Approximate values from a learned model for possibly hypothetical materials (not simulated directly)

Calculations on Mn2Al2Ru in P-3m1 with ML-DFT-r2SCAN yield an electronic DOS at the Fermi energy of 0.435 per eV per atom.
Calculations on TlHf4Te5 in #166 with ML-r2SCAN+rVV10 yield an electronic DOS at the Fermi energy of 0.478 per eV per atom.
Calculations on Mn7Al21Ru8Pt in P2/c with ML-DFT-r2SCAN yield an electronic DOS at the Fermi energy of 0.303 per eV per atom.
With ML-DFT-r2SCAN, we obtain for NbCrB4 in #191 an electronic DOS at the Fermi energy of 0.225 per eV per atom.
Calculations on Sr2Al4Sn3Mn in P-4m2 with ML-DFT-r2SCAN yield an electronic DOS at the Fermi energy of 0.265 per eV per atom.
With ML-DFT-r2SCAN, we obtain for CuAuSSe3 in #11 an electronic DOS at the Fermi energy of 0.0263 per eV per atom.
Calculations on CuAgPd2Se4S4 in #12 with ML-r2SCAN+rVV10 yield an electronic DOS at the Fermi energy of 0.259 per eV per atom.
Calculations on LaPd2Sn in #225 with ML-DFT-r2SCAN yield an electronic DOS at the Fermi energy of 0.585 per eV per atom.
With ML-DFT-r2SCAN, we obtain for LiHf3TiMo3P8 in P4/n an electronic DOS at the Fermi energy of 0.342 per eV per atom.
With ML-DFT-r2SCAN, we obtain for Sc6CaTe2 in #189 an electronic DOS at the Fermi energy of 0.83 per eV per atom.
Calculations on Zr6CS in #148 with ML-DFT-r2SCAN yield an electronic DOS at the Fermi energy of 0.614 per eV per atom.
Calculations on Nb14WPt in #65 with ML-DFT-r2SCAN yield an electronic DOS at the Fermi energy of 0.90 per eV per atom.
Calculations on NaV2P4 in #71 with ML-DFT-r2SCAN yield an electronic DOS at the Fermi energy of 0.387 per eV per atom.
Calculations on NdNi2Sb2 in #139 with ML-DFT-r2SCAN yield an electronic DOS at the Fermi energy of 0.348 per eV per atom.
Calculations on La4Co2Au in I-42d with ML-DFT-r2SCAN yield an electronic DOS at the Fermi energy of 0.635 per eV per atom.
With ML-DFT-r2SCAN, we obtain for Ti8C4O3N in #166 an electronic DOS at the Fermi energy of 0.395 per eV per atom.